Properties predicted by machine learning (not calculations).

When the a-SiO2/zirconium oxide/a-HfO2 heterostructure with an interlayer cation sheet density of 10.9×10¹⁴ cm⁻² is calculated with ML-r2SCAN (remark: a learned potential made the glass; this method failed a lab check; the HfO2 is largely crystalline), the threshold voltage shift is -0.091 V. We ran ML-r2SCAN on the a-SiO2/rubidium oxide/a-HfO2 heterostructure with an interlayer cation sheet density of 10.9×10¹⁴ cm⁻² (remark: a learned potential made the glass; this method failed a lab check; the HfO2 is largely crystalline) and found that its threshold voltage shift is -2.192 V. We ran ML-r2SCAN on an amorphous SiO2/HfO2 gate stack with 75% B–25% Pm oxide dipole layer (remark: a learned potential made the glass; this method failed a lab check; the HfO2 is largely crystalline) and found that its threshold voltage shift is -0.295 V. When an amorphous SiO2/HfO2 gate stack with 50% Bi–50% Ho oxide dipole layer is calculated with ML-r2SCAN (remark: a learned potential made the glass; this method failed a lab check; the HfO2 is largely crystalline), the threshold voltage shift is -0.556 V. We ran ML-r2SCAN on the a-SiO2/holmium oxide/a-HfO2 heterostructure with an interlayer cation sheet density of 10.9×10¹⁴ cm⁻² (remark: a learned potential made the glass; this method failed a lab check; the HfO2 is largely crystalline) and found that its threshold voltage shift is -0.340 V. We ran ML-r2SCAN on amorphous SiO2/HfO2 with an oxide layer of 75% Sm and 25% Be (remark: a learned potential made the glass; this method failed a lab check; the HfO2 is largely crystalline) and found that its threshold voltage shift is -0.399 V. When an amorphous SiO2/HfO2 gate stack with 75% Mo–25% Tc oxide dipole layer is calculated with ML-r2SCAN (remark: a learned potential made the glass; this method failed a lab check; the HfO2 is largely crystalline), the threshold voltage shift is -0.226 V. We ran ML-r2SCAN on amorphous SiO2/HfO2 with an oxide layer of 75% W and 25% Li (remark: a learned potential made the glass; this method failed a lab check; the HfO2 is largely crystalline) and found that its threshold voltage shift is -0.494 V. We ran ML-r2SCAN on an amorphous SiO2/HfO2 gate stack with 50% Sc–50% Yb oxide dipole layer (remark: a learned potential made the glass; this method failed a lab check; the HfO2 is largely crystalline) and found that its threshold voltage shift is -0.179 V. We ran ML-r2SCAN on an amorphous SiO2/HfO2 gate stack with 75% Sn–25% B oxide dipole layer (remark: a learned potential made the glass; this method failed a lab check; the HfO2 is largely crystalline) and found that its threshold voltage shift is -0.041 V. When an amorphous SiO2/HfO2 gate stack with 50% Ag–50% Tl oxide dipole layer is calculated with ML-r2SCAN (remark: a learned potential made the glass; this method failed a lab check; the HfO2 is largely crystalline), the threshold voltage shift is -1.009 V. When the a-SiO2/scandium oxide/a-HfO2 heterostructure with an interlayer cation sheet density of 3.6×10¹⁴ cm⁻² is calculated with ML-r2SCAN (remark: a learned potential made the glass; this method failed a lab check; the HfO2 is largely crystalline), the threshold voltage shift is -0.118 V. We ran ML-r2SCAN on an amorphous SiO2/HfO2 gate stack with 50% Tm–50% Y oxide dipole layer (remark: a learned potential made the glass; this method failed a lab check; the HfO2 is largely crystalline) and found that its threshold voltage shift is -0.318 V. When an amorphous SiO2/HfO2 gate stack with 75% Gd–25% Pb oxide dipole layer is calculated with ML-r2SCAN (remark: a learned potential made the glass; this method failed a lab check; the HfO2 is largely crystalline), the threshold voltage shift is -0.594 V. We ran ML-r2SCAN on an amorphous SiO2/HfO2 gate stack with 75% Pb–25% Ti oxide dipole layer (remark: a learned potential made the glass; this method failed a lab check; the HfO2 is largely crystalline) and found that its threshold voltage shift is -0.736 V. When amorphous SiO2/HfO2 with an oxide layer of 50% Na and 50% Sn is calculated with ML-r2SCAN (remark: a learned potential made the glass; this method failed a lab check; the HfO2 is largely crystalline), the threshold voltage shift is -0.837 V.